Surrogate-model predictions

At the ML-predicted HSE06 level, Ag on C's site next to interstitial O in 3C-SiC (F-43m) shows a binding energy (Fermi level at the valence band's top) of 0.77 eV.

At the surrogate HSE06 level, Br in place of one N atom paired with C on the Ga site in wurtzite GaN (P63mc) (remark: shallow levels aren't counted) shows a transition level below conduction band (+3/+1) of 1.11 eV.

At the estimated HSE06 level, arsenic replacing a gallium atom paired with a gallium vacancy in zinc-blende GaAs (F-43m) (remark: shallow levels aren't counted) shows a +1/0 level relative to the VBM of 0.09 eV.

At the estimated HSE06 level, Sr on the Zn sublattice as a nearest neighbour of Li occupying one Zn site in crystalline InGaZnO4, with Ga and Zn ordered in rows (remark: shallow levels aren't counted) shows a transition level above valence band (+1/0) of 0.45 eV.